Estimated by a model fitted to DFT

P63/mmc Ta2AlC(0001) on Fm-3m ScN(100) by estimated r2SCAN+rVV10 (remark: this method failed a lab check: work of separation) -> W_sep 2.3 J m-2
Cs2O(0001) on a ZrGeTe4(010) substrate by estimated r2SCAN+rVV10 -> W_sep 0.29 J m-2
Pn-3m Cu2O(110) on Fm-3m Rb2Te(111) by estimated r2SCAN+rVV10 -> W_sep 1.06 J m-2
Fm-3m NiSi2(110) on F-43m ErAuSn(110) by estimated r2SCAN+rVV10 (remark: this method failed a lab check: work of separation) -> W_sep 2.24 J m-2
P63/mmc La(0001) on I4/mmm NbGa3(001) by estimated r2SCAN+rVV10 -> W_sep 2.7 J m-2
ZrSi2(021) on a Ti2O(10-10) substrate by estimated r2SCAN+rVV10 -> W_sep 3.94 J m-2
Fm-3m Al(110) on R-3c Ni3C(11-23) by estimated r2SCAN+rVV10 -> W_sep 3.55 J m-2
TaB2(0001) on a LaGa2(0001) substrate by estimated r2SCAN+rVV10 -> W_sep 3.92 J m-2
KYS2(0001) on a SrMg2Bi2(0001) substrate by estimated r2SCAN+rVV10 -> W_sep 0.51 J m-2
AgScO2(11-20) on a V2O5(001) substrate by estimated r2SCAN+rVV10 -> W_sep 0.57 J m-2
Ga(010)/HfSi(111) (FeB type) stack by estimated r2SCAN+rVV10 (remark: this method has passed no lab check, and failed one on pairs that react) -> W_sep 2.26 J m-2
P6/mmm FeSn(20-21) on Pnma SrCO3(101) by estimated r2SCAN+rVV10 (remark: this method failed a lab check: work of separation) -> W_sep 0.66 J m-2
R-3c NdAlO3(01-12) on Pnma MoO3(100) by estimated r2SCAN+rVV10 -> W_sep 1.23 J m-2
NbIr3(110) on a FePt(001) substrate by estimated r2SCAN+rVV10 -> W_sep 5.43 J m-2
P42/mnm CrO2(101) on Cmcm ScGe(111) by estimated r2SCAN+rVV10 -> W_sep 2.83 J m-2
PtSe2(0001) on a RuAl(111) substrate by estimated r2SCAN+rVV10 -> W_sep 2.01 J m-2
Pbam Ru5Si3(100) on Fm-3m Co2FeSi(100) by estimated r2SCAN+rVV10 -> W_sep 4.94 J m-2
Ca(001)/N-ended Ti3AlN(001) (antiperovskite type) stack by estimated r2SCAN+rVV10 (remark: this method has passed no lab check, and failed one on pairs that react) -> W_sep 1.41 J m-2
LaCd(100) on a Cu(110) substrate by estimated r2SCAN+rVV10 -> W_sep 2.73 J m-2
Pt2Si(100) on a CdCl2(0001) substrate by estimated r2SCAN+rVV10 (remark: this method failed a lab check: work of separation) -> W_sep 0.32 J m-2
P4/mmm FePt(101) on I4/mcm W5Si3(110) by estimated r2SCAN+rVV10 -> W_sep 4.07 J m-2
MgPd(111) on a fcc Co(111) substrate by estimated r2SCAN+rVV10 -> W_sep 2.79 J m-2
La(111)/NbC(001) (rock salt type) stack by estimated r2SCAN+rVV10 (remark: this method has passed no lab check, and failed one on pairs that react) -> W_sep 2.46 J m-2
CuZn(110) on Ta2O5(100) (B-type pentoxide structure) by estimated r2SCAN+rVV10 (remark: this method failed a lab check: a work of adhesion's change between two substrates) -> W_sep 0.75 J m-2